1. LiAlAs$_2$ in #29: ML-r²SCAN electron band mass 0.4 mₑ